Formula	Space group	Case	Method	Remark	Result
Hf4 Mg1 Rh5	P4/mmm	-	ML-r²SCAN	-	bulk modulus 168 GPa
Li6 O11 Sr3 V2	Pmma	T = 300 K	ML-r²SCAN	-	isotopically pure lattice thermal conductivity 2.30 W/(m K)
amorphous Si65Al13Sc12La10 oxynitride with 31% N	-	-	ML-HSE06	a learned potential made the glass	estimated gap with tail states 4.39 eV
Au3 O6 Pb1	R-3	Vac_O	ML-HSE06	further charges may be stable	transition level above valence band (0/-1) 0.91 eV
Ba3SeS2	P-3m1	Mn on Se's site	ML-HSE06	further charges may be stable	transition level above valence band (+1/0) 1.81 eV
tetragonal BaHfN2 (001)/cubic zinc selenide (110) interface, coincidence cell 2	-	-	ML-r2SCAN+rVV10	this method failed a lab check	work of separation 0.37 J/m²
Bi2 Ni2 O5	P-6	Cl_O	ML-r2SCAN with HSE06 band edges	further charges may be stable	transition level above valence band (0/-1) 2.15 eV
zirconium silicate (100)–CuAu (101) interface	-	-	ML-r2SCAN+rVV10 with HSE06 band edges	-	electron barrier 2.21 eV
BaPd5	P6/mmm	(10-10) surface	ML-RPBE	-	adsorption energy of H by RPBE -0.45 eV
K4InN2Cl	Pmma	-	ML-r²SCAN	-	formation energy -0.57 eV/atom
Al5 Ba1 Zn2	Immm	-	ML-r²SCAN	-	plasma frequency 4.79 eV
Ga2 Ni9 Sn1(0001) slab	R-3m	-	ML-RPBE	-	adsorption energy of H by RPBE -0.60 eV
Ag3 Br2 Cl1	P-1	-	ML-HSE06	-	estimated band gap 2.18 eV
amorphous Si2Y2O7 on monolayer MoS2	-	-	ML-r2SCAN with hybrid band edges	a learned potential made the glass; this method failed a lab check	electron barrier 3.02 eV
Ag2AlBS4	I-4	Al vacancy	ML-r2SCAN with HSE06 band edges	further charges may be stable	transition level above valence band (0/-1) 0.88 eV
NbTa/a-HfO2 interface	-	-	ML-r²SCAN	a learned potential made the glass; this method failed a lab check	effective work function 3.74 eV
N2 O1 Sm1 Ta1	Pmn21	-	ML-r2SCAN+U	-	mean electron effective mass 0.66 m_e
sodium antimonate–Ba0.5Ca0.5Sn0.75Ti0.25O3 heterointerface on a (001) SrTiO3 substrate	-	-	an ML model of a dielectric-dependent hybrid+SOC	this method failed a lab check	electron barrier from the first layer into the second 2.24 eV
F6 In1 Si1 Tl1	P3m1	-	ML-r²SCAN	-	formation energy -2.80 eV/atom
Hf3AgO	Cmcm	-	ML-r²SCAN	-	formation energy -1.12 eV/atom
Cl22 K10 Rb7 Se3 Tl7	P21	neutral Vac_Cl, at the Cl-rich extreme	ML-r2SCAN+rVV10	-	formation energy 3.26 eV
Mo1 Pt1 Si1(610) slab	Pnma	-	ML-r²SCAN	-	surface energy 2.07 J/m2
TiNbMo4Al2	P4/mmm	-	ML-GGA-PBEsol	-	estimated band gap 0.00 eV
Bi12CoO20 sillenite	-	-	ML-r2SCAN+U	without LO-TO splitting	highest zone-center phonon frequency 662 cm-1
La4 O12 Ti3	P21	temperature: 300	ML-r²SCAN	-	mean lattice thermal conductivity with one isotope of each element at 300 K by the Boltzmann equation in r2SCAN 1.80 W/(m K)
Ba4 Ga2 O1(100) slab	P21/m	-	ML-r²SCAN	-	work function 2.20 eV
Ba3Hf2ZnSn4O16	P21/c	at 300 K	ML-r²SCAN	-	isotopically pure lattice thermal conductivity 3.22 W/(m K)
YRh/4H-SiC (0001) Schottky contact	-	-	ML-r2SCAN with HSE06 band edges	this method failed a lab check	electron barrier 1.33 eV
In0.9375Ga0.0625As0.375P0.625–HgMgSe (Hg content 25%) heterointerface on a (001) InP substrate	-	-	ML-HSE06+SOC	this method failed a lab check	hole barrier from the first layer into the second 0.89 eV
Ga6 Ir5(011) slab	Immm	-	ML-r²SCAN	-	work function 4.64 eV
monolayer HfS2 on Hf(0001)	-	-	ML-r2SCAN+rVV10 with HSE06 band edges	this method failed a lab check	electron barrier 0.43 eV
Ba1 Ca1 F4	Pnma	-	ML-r²SCAN	-	static dielectric constant 10.5